Neural-network predictions for materials that may not exist (not calculations).

[ML-r2SCAN] monoclinic Au₂BiF₈Ga (C2): electron effective mass = 1.11 electron masses
[ML-r2SCAN] trigonal BiO₉Ta₃ (P3̄m1): electron effective mass = 1.09 electron masses
[ML-r2SCAN] orthorhombic HfSbTa₂ (Cmcm): predicted band gap = 0.00 eV
[ML-r2SCAN+rVV10] tetragonal InGaP₂(001) [zincblende (100)] deposited on cubic YH₂(111) (remark: this method failed a lab check): work of separation = 1.51 J/m²
[ML-HSE06] Ba3W2O9 (R-3c): electronic permittivity = 3.75
[ML-r2SCAN] TaIr3Al2 (P4/mmm), (001) surface: work function = 4.13 eV
[ML-r2SCAN] cubic AgCu₄Y (F4̄3m), neutral Cu monovacancy, Cu-rich: formation energy = 1.07 eV
[an ML model of the study of a defect (r2SCAN, against HSE06's band edges)] monoclinic AlGaSc₂Te₆ (P2₁/m), interstitial H (remark: further charges may be stable): defect's formation energy in mid-gap, under the growth that favours it = 1.51 eV